Values estimated by a neural network for possibly hypothetical materials.

At the ML-r²SCAN level, AsSn3V12 [Pmmm] shows a mean sound speed of 3.43 km/s. According to ML-r²SCAN, Al8Cu2La3Y3Zn2 [I4/mmm] has a mean sound speed of 3.37 km/s. At the ML-r2SCAN+U level, Ni3SiO5 [R-3] shows a mean sound speed of 4.86 km/s. According to ML-r2SCAN+U, CuLaFeVO6 [Pc] has a mean sound speed of 3.66 km/s. According to ML-r²SCAN, InRu4Sc2Zn [R-3m] has a mean sound speed of 3.06 km/s. At the ML-r²SCAN level, BaCu4Au [F-43m] shows a mean sound speed of 1.58 km/s. According to ML-r²SCAN, In9La2Y [P4/mmm] has a mean sound speed of 2.23 km/s. At the ML-r²SCAN level, AlGe2Y6 [Immm] shows a mean sound speed of 3.19 km/s. At the ML-r²SCAN level, Cu6SrY2 [Cm] shows a mean sound speed of 2.01 km/s. According to ML-r²SCAN, CLa2RuZn [P4/mmm] has a mean sound speed of 2.78 km/s. At the ML-r²SCAN level, C2MnSc [P4/nmm] shows a mean sound speed of 5.61 km/s. According to ML-r²SCAN, Mo2O10RaTe [P1] has a mean sound speed of 2.76 km/s.